Surrogate-model predictions

surrogate r2SCAN+rVV10 run on tetragonal Hf2Ge(112)/InSe(0001) [P-6m2] stack (remark: this method failed a lab check: work of separation) finished: work of separation = 1.76 J m-2
surrogate r2SCAN+rVV10 run on Pm-3m PdCu3(110) on Fd-3m Si(110) (remark: this method failed a lab check: work of separation) finished: work of separation = 3.14 J m-2